ML estimates for materials that may not exist (not simulated directly).

an ML model of an optimally tuned hybrid with spin-orbit coupling predicts that ScAgCsCl6 (#15) has an estimated band gap of 3.01 eV.